Estimates from a network trained on simulations for known or invented materials:

Pd2ZnGeTe4 [I-42m], (001) surface by an ML model of the study of adsorption in HSE06+D4 (starting from r²SCAN's structures) -> adsorption energy of S by HSE06+D4 0.45 eV
orthorhombic strontium gold oxide (Sr2AuO3) [Immm], (103) slab by ML-r²SCAN -> adsorption energy of F by r2SCAN -0.78 eV
monoclinic potassium lithium vanadium oxide (KLiV2O6) [C2/c], (010) slab by ML-r²SCAN -> adsorption energy of F by r2SCAN 1.44 eV
full-Heusler ScCo2Ge, (100) slab by ML-BEEF-vdW, on RPBE's structures -> adsorption energy of H by BEEF-vdW -0.74 eV
rhombohedral AgSbSe2 [R-3m], (10-14) slab by ML-BEEF-vdW, on RPBE's structures -> adsorption energy of CO by BEEF-vdW -0.12 eV
Tm3S4 [R-3m], (10-14) surface by ML-RPBE -> adsorption energy of OH by RPBE -1.51 eV
Mg5Zn2Pd [Immm], (001) surface by ML-RPBE -> adsorption energy of H by RPBE 0.00 eV
TaZnFe6Pt4 [R-3m], (0001) surface by ML-RPBE -> adsorption energy of H by RPBE -0.21 eV
tetragonal intermetallic ThRh2Ga2 [I4/mmm], (103) slab by ML-RPBE -> adsorption energy of H by RPBE -0.26 eV
orthorhombic silver tin telluride (AgSn2Te3) [Immm], (010) slab by ML-r²SCAN -> adsorption energy of F by r2SCAN 0.08 eV
orthorhombic scandium indium nitride (Sc3InN4) [Cmmm], (201) slab by ML-RPBE -> adsorption energy of N by RPBE 1.30 eV
orthorhombic indium aluminum arsenide (In2Al3As5) [Pmn21], (110) slab by an ML model of the study of adsorption in HSE06+D4 (starting from r²SCAN+rVV10's structures) -> adsorption energy of O by HSE06+D4 0.25 eV
FeCoNi2B2 [Fmm2], (100) surface by ML-r²SCAN -> adsorption energy of H by r2SCAN -0.71 eV
ZrTe [Pnma], (101) surface by ML-BEEF-vdW, on RPBE's structures -> adsorption energy of O by BEEF-vdW -2.60 eV
orthorhombic intermetallic TaPt [Pmma], (011) slab by an ML model of the study of adsorption in HSE06 (starting from r²SCAN's structures) -> adsorption energy of CO by HSE06 -2.01 eV
Pu2C3-type Th2C3, (310) slab by an ML model of the study of adsorption in HSE06 (starting from r²SCAN's structures) -> adsorption energy of OH by HSE06 -2.42 eV
tetragonal lanthanum silver arsenide (LaAg2As2) [P4/nmm], (001) slab by an ML model of the study of adsorption in HSE06 (starting from r²SCAN's structures) -> adsorption energy of S by HSE06 -0.64 eV
Lu5Sc5Ir8Si20 [Amm2], (001) surface by ML-r²SCAN -> adsorption energy of O by r2SCAN -1.56 eV
Rh2CuZn6 [C2/m], (10-1) surface by ML-RPBE -> adsorption energy of CO by RPBE -1.30 eV
orthorhombic Nb3BN2 [Immm], (010) slab by ML-r²SCAN -> adsorption energy of CO by r2SCAN -1.11 eV
monoclinic intermetallic AgIn6Ga2 [C2/m], (11-1) slab by an ML model of the study of adsorption in HSE06+D4 (starting from r²SCAN's structures) -> adsorption energy of OH by HSE06+D4 -0.07 eV
trigonal intermetallic Ba2Au [P-3m1], (10-12) slab by ML-RPBE -> adsorption energy of O by RPBE -1.90 eV
hexagonal intermetallic ZrPdIn [P-62m], (11-21) slab by ML-RPBE -> adsorption energy of H by RPBE -0.69 eV
monoclinic intermetallic SnAl [C2/m], (010) slab by an ML model of the study of adsorption in HSE06 (starting from r²SCAN's structures) -> adsorption energy of S by HSE06 -1.06 eV
orthorhombic manganese nickel nitride (Mn2NiN) [Cmcm], (010) slab by ML-RPBE -> adsorption energy of C by RPBE 2.24 eV
orthorhombic intermetallic MnRu5V6 [Cmmm], (132) slab by ML-r²SCAN -> adsorption energy of H by r2SCAN -0.96 eV
hexagonal titanium tungsten nitride (Ti2WN) [P63/mmc], (10-10) slab by ML-r²SCAN -> adsorption energy of F by r2SCAN -2.61 eV
hexagonal intermetallic MnGa [P6/mmm], (0001) slab by ML-RPBE -> adsorption energy of O by RPBE -0.65 eV
orthorhombic intermetallic YCa5Al7 [Imm2], (001) slab by ML-r²SCAN -> adsorption energy of H by r2SCAN -0.64 eV
rhombohedral Zr4C3N [R-3m], (0001) slab by ML-r²SCAN -> adsorption energy of CO by r2SCAN -2.21 eV
hexagonal intermetallic Ti6MnAl2 [P-62m], (11-21) slab by ML-BEEF-vdW, on RPBE's structures -> adsorption energy of N by BEEF-vdW -2.96 eV
cubic CuAsN [P213], (100) slab by an ML model of the study of adsorption in HSE06+D4 (starting from r²SCAN's structures) -> adsorption energy of Cl by HSE06+D4 -0.63 eV